Estimates from a network trained on simulations for materials that may not exist:

crystal & space group & method & result \\
\hline
tetragonal Tl$_2$ZrF$_6$ & P4$_2$/mnm & ML-r²SCAN+U and HSE06 & electronic permittivity 2.58 \\
Ga2SeO4 & P4/ncc & ML-r2SCAN meta-GGA & electronic permittivity by r2SCAN 3.98 \\